Machine-learning estimates, not calculations

Q: What does estimated HSE06 give for a complex of a single O interstitial and the Ni_i defect at nearest-neighbour separation in polar orthorhombic HfO2?
A: The binding energy with the Fermi level at mid-gap is 0.81 eV.

Q: What does ML-HSE06 give for the Lu_Si-Cu_i pair in silicon?
A: The fixed-charge binding energy for Lu_Si(+1) + Cu_i(+1) → Lu_Si–Cu_i(+2) is 0.4 eV.

Task: estimate the ML-estimated HSE06 result for a single Al atom replacing Ti and the Ni interstitial side by side in anatase (TiO2).
Answer: charge-conserving binding energy for Al_Ti(-1) + Ni_i(+1) → Al_Ti–Ni_i(0) 0.39 eV

Q: What does surrogate HSE06 give for substitutional Sr on the Zn site and Ga on the Zn sublattice side by side in InGaZnO4 in P2/m (an ordered alloy)?
A: The binding energy at E_F = mid-gap is 0.07 eV.

Task: estimate the ML-predicted HSE06 result for the Be_Sn-N_O complex in rutile SnO2.
Answer: association energy for Be_Sn(0) + N_O(+4) → Be_Sn–N_O(+4) 4.2 eV

Task: estimate the surrogate HSE06 result for a nearest-neighbor pair of interstitial N and a Cu atom occupying a Ga site in zinc-blende GaAs.
Answer: charge-neutral pair binding energy 0.97 eV

Task: estimate the ML-estimated HSE06 result for a complex of a copper atom at an interstitial site and a Cu_i interstitial in alpha-quartz SiO2 in P3221.
Answer: charge-neutral pair binding energy 3.8 eV

Task: estimate the ML-HSE06 result for one Zn atom in place of a host Ga atom adjacent to Cu on the Ga sublattice in zinc-blende GaSb.
Answer: fixed-charge binding energy for Cu_Ga(-2) + Zn_Ga(-1) → Cu_Ga–Zn_Ga(-3) -0.48 eV